Cs3CaBr5 (I4/mcm) was studied in ML-r2SCAN+U+rVV10 and HSE06, where its high-frequency relative permittivity equals 2.70. Within ML-HSE06 hybrid DFT, NaAg3Ti2Se6 (P1) is found to have an estimated E_gap of 1.17 eV. Within ML-PBE0, X1 phase yttrium oxyorthosilicate is found to have a static relative permittivity of 13.1. Within ML-r2SCAN+rVV10, the nickel disilicide (110)/ML indium monoselenide contact is found to have an ideal work of separation (unrelaxed) of 0.33 J m-2. Within ML-r2SCAN with HSE06's shift, (Te0.56Ti0.44)O2 glass (remark: a learned potential made the glass; this method failed a lab check) is found to have an estimated optical gap E_opt from Tauc extrapolation of 3.59 eV. Within ML-r2SCAN meta-GGA, LiMg4P3 (01-15) (R-3m) is found to have an ionization potential (IP) of 4.13 eV. Within ML-r2SCAN+rVV10, CuMgInTe3 (I-42d) is found to have an isotopically pure average lattice thermal conductivity at 300 K (r2SCAN, BTE) of 6.3 W m-1 K-1. Within ML-HSE06 hybrid DFT, Zn on Se's site in MgZn3Se4 (P-43m) (remark: further charges may be stable) is found to have a transition level ε(+1/0) measured from the VBM of 1.75 eV. A (301)-oriented surface of zinc titanium nitride (ZnTiN2) (I-42d) was studied in ML-r2SCAN meta-GGA, where its ionization potential (IP) equals 4.28 eV. Ca4TaCSN5 (R-3m) was studied in ML-r2SCAN meta-GGA, where its mean linear CTE at 300 K equals 12.1 ×10⁻⁶ K⁻¹. Mo2O5Cl2 (Cmc21) was studied in ML-r2SCAN meta-GGA, where its r2SCAN-calculated ε_inf equals 4.07. Within ML-r2SCAN meta-GGA, the crystalline NbPt–amorphous hafnium oxide interface, with 4.5 O/nm² at the interface (remark: a learned potential made the glass; this method failed a lab check) is found to have an eWF of 4.46 eV.